About these data: all values are estimated by a machine-learned model of the named method and are neither calculated nor measured. Some random noise has been added.

Method: estimated HSE06; property: binding energy (energy released when two neutral defects form a neutral pair); structure: the 1NN complex of the F_i defect with Ta at an interstitial site in rhombohedral LaAlO3; value: 4.6 eV.
Note on substitutional Na on the Si site in the first coordination shell of a single Nb interstitial in orthorhombic Si2N2O (remark: all defects neutral): pair binding energy with estimated HSE06 is 8.11 eV.
The estimated HSE06 result for the complex binding energy (sum of the two neutral formation energies minus that of the neutral pair) of the vanadium interstitial with substitutional Mg on the C site as its nearest neighbour in C (Fd-3m) is about 7.35 eV.
[estimated HSE06] The neutral binding energy (referenced to the two isolated neutral defects, positive if pairing is favoured) for substitutional Cr on the Ge site paired with a vacancy on the Ge sublattice at nearest-neighbour distance in quartz-type GeO2 is 3.7 eV.
For a system consisting of GaAs (F-43m) containing Ru at an interstitial site and a single B interstitial as nearest neighbours, the estimated HSE06 binding energy (energy released when two neutral defects form a neutral pair) is 2.25 eV.
Estimated HSE06 predicts the pair binding strength (energy by which the neutral pair lies below its separate neutral constituents) for quartz-type GeO2 with an empty Ge lattice site sitting right next to Ca substituting for Ge to be about 4.04 eV.
For an interstitial vanadium atom paired with Re at a site normally held by Al at nearest-neighbour distance in Al2O3 (C2/m), the association energy (energy released on pairing, with all species neutral) at the estimated HSE06 level of theory is 2.8 eV.
The predicted pair binding energy for Mn at an interstitial site immediately neighbouring an extra Zn atom between lattice sites in C (Fd-3m) (remark: all defects neutral), using estimated HSE06, is 4.9 eV.
When the nearest-neighbour pair of the As_O substitutional defect and the Si_O substitutional defect in bixbyite In2O3 is treated with estimated HSE06, the neutral-state binding energy is 0.18 eV.
The estimated HSE06 prediction for the neutral binding energy (referenced to the two isolated neutral defects, positive if pairing is favoured) of Al substituting for Zn next to one P atom in place of a host O atom in InGaZnO4 is 1.67 eV.
We report the estimated HSE06 pair stabilization energy (energy saved by combining two neutral defects into a neutral complex) for the nearest-neighbour configuration of Pt at an interstitial site and Ba at a site normally held by Ga in wurtzite GaN as 2.6 eV.
Estimated HSE06 binding energy (cost of moving the two defects far apart, all species neutral) for InGaZnO4 containing the Zn vacancy and a single Nb atom replacing Ga as nearest neighbours: 4.2 eV.
Next is a pair of adjacent defects in InGaAs2 comprising a vacant In site and a single Pt interstitial, where estimated HSE06 puts the binding energy (separated minus paired, all defects neutral) at 2.7 eV.
